Rough figures, taken from calculations and perturbed at random.

In the approximate r2SCAN description of Sc in place of Al, Ga or In at the interface of In0.5Al0.5As on In0.5Ga0.5As(001) (0.72×10¹⁴ per cm²), the segregation energy E_seg from the In0.5Ga0.5As interior is about 0.0 eV.
Our approximate HSE06 estimate of the complex binding energy (energy released on pairing) for (Ca_Hf-Ta_Hf)²⁻ from Ca_Hf²⁻ + Ta_Hf⁰ for a Ta atom occupying a Hf lattice site neighboring a Ca atom occupying a Hf lattice site in m-hafnium oxide is 0.3 eV.
The approximate HSE06 result for the (0 0 1) in-plane migration barrier of Ge diffusing interstitially in zinc oxide (P6_3mc, #186, wurtzite, +2 charge state) (remark: In r2SCAN a form with the displaced host atom further from the guest, or the host further rearranged, lies up to 0.3 eV below the lowest compact form) is 0.04 eV.
For the MoSSe/GaGeTe vdW heterojunction, the approximate r²SCAN+rVV10 with HSE06 band edges conduction-band offset (top layer minus the bottom layer) is 0.69 eV.
Based on approximate r2SCAN, the metastable (1+/0) CTL above the VBM for a Si atom occupying a La lattice site neighboring a Ge atom occupying a La lattice site in A-lanthanum oxide is estimated at about 2.29 eV.
Note that the approximate r²SCAN+rVV10 work of separation without relaxation for single-layer GaTe/Hf(0001) (remark: the sheet didn't stay whole) is 1.12 J/m2.
